# Estimates from a network trained on simulations (not calculations)

Mg2Sc2S5 (space group C222); ML-r²SCAN+rVV10; predicted band gap 1.8 eV
Nb4C3F2 (space group P-3m1); ML-r²SCAN+D4; predicted band gap 0.0 eV
Ni3In3SiSe8 (space group P-4); ML-r²SCAN+rVV10; predicted band gap 0.1 eV
Co2NiGa (space group Cmcm); ML-r2SCAN; predicted band gap 0.0 eV
AgFe4F14 (space group P-1); ML-r²SCAN+U; predicted band gap 1.2 eV
ErMn5Co6Rh6C2 (space group C2/m); ML-r2SCAN (remark: 4f levels left out); predicted band gap 0.0 eV
Cr8PaSn7GeAs7O48 (space group Cmm2); ML-r²SCAN+U; predicted band gap 2.0 eV
LaAgZn3 (space group Pm-3m); ML-r2SCAN; predicted band gap 0.0 eV